Estimates from a network trained on simulations for known or invented materials (not first-principles results)

[ML-r²SCAN with HSE06 band edges] ordered Ge0.1875Si0.8125 (space group P1), substitutional Sb impurity at the Ge site (remark: further charges may be stable): transition level above valence band (+1/0) = 1.05 eV
[ML-r²SCAN with HSE06 band edges] Cu2BaS2 (space group Pnma), antisite Ba on the Cu sublattice (remark: further charges may be stable): transition level above valence band (+1/0) = 2.01 eV